formula & method & band offset VBM(CaP) − VBM(K$_2$PtS$_2$) [eV] \\
\hline
K$_2$PtS$_2$(011) covered by CaP(10-10) & ML-r2SCAN+rVV10 with HSE06 band edges & 1.59 \\